BiAlGeO5 [C2/c, #15] by ML-r2SCAN => estimated ∂Eg/∂(ln V) -2.08 eV
Fe2AlGaO4 [P-3m1, #164] by ML-r2SCAN => estimated ∂Eg/∂(ln V) -2.06 eV
Na2CaCd3Pd3O8 [P1] by ML-r2SCAN+rVV10 => estimated ∂Eg/∂(ln V) -1.68 eV
Cs3Sb2Br9 [P-3m1, #164] by ML-r2SCAN+rVV10 => estimated ∂Eg/∂(ln V) 2.41 eV
VPdPtO6 [P312, #149] by ML-r2SCAN => estimated ∂Eg/∂(ln V) -0.65 eV
BiMg3Al5Te9 [P1] by ML-r2SCAN => estimated ∂Eg/∂(ln V) 0.04 eV
RbMn(SO3)F [P-6c2] by ML-r2SCAN+U => estimated ∂Eg/∂(ln V) -0.69 eV
Na6PbO5 [I4mm, #107] by ML-r2SCAN => estimated ∂Eg/∂(ln V) -3.12 eV